A fitted model's guesses for possibly hypothetical materials (not calculations)

tetragonal Cu2PdAlSe4 (I-42m, No. 121) / ML-r²SCAN / width of the photon-energy range with hyperbolic dispersion 0.00 eV
TiCdB4 (I-4m2) / ML-r²SCAN / width of the photon-energy range with hyperbolic dispersion 0.00 eV
orthorhombic Au5TlGe (Amm2, No. 38) / ML-r²SCAN / width of the photon-energy range with hyperbolic dispersion 0.00 eV
hexagonal LaNi3Pt2 (P6/mmm, No. 191) / ML-r²SCAN / width of the photon-energy range with hyperbolic dispersion 0.00 eV